Estimates for ideal, clean interfaces

| Crystal | Method | Remark | Work of interfacial separation [J/m^2] |
|---|---|---|---|
| P-3m1 PtTe2(0001) on Fm-3m Pd(110) | surrogate r²SCAN+rVV10 | - | 2.11 |
| Si (110) covered by Au (111) | surrogate r²SCAN+rVV10 | this method failed a lab check: work of separation | 2.5 |
| LiF (100) covered by Ni<sub>3</sub>Sn<sub>4</sub> (001) | surrogate r²SCAN+rVV10 | this method failed a lab check: work of separation | 0.34 |
| TiAl (110) covered by Pt (100) | surrogate r²SCAN+rVV10 | - | 6.46 |
| NbB<sub>2</sub> (10-11) covered by CoSi<sub>2</sub> (110) | surrogate r²SCAN+rVV10 | - | 3.16 |
| P63/mmc Ti3Al(0001) on P63/mmc Os(0001) | surrogate r²SCAN+rVV10 | - | 5.64 |
| hexagonal BN (0001) covered by tetragonal GeO<sub>2</sub> (101) | surrogate r²SCAN+rVV10 | - | 0.38 |
| Fm-3m BaS(100) on I-4 BAsO4(100) | surrogate r²SCAN+rVV10 | - | 0.43 |
| Cu<sub>3</sub>Au (100) covered by NiSb (10-10) | surrogate r²SCAN+rVV10 | - | 2.13 |
| ZnSiN<sub>2</sub> (010) covered by ZnSe (100) | surrogate r²SCAN+rVV10 | - | 0.79 |
| ZrSi (001) covered by Ta<sub>2</sub>C (10-10) | surrogate r²SCAN+rVV10 | - | 4.29 |
| Pm-3m LaZn(111) on P63/mmc BN(0001) | surrogate r²SCAN+rVV10 | this method failed a lab check: work of separation | 0.37 |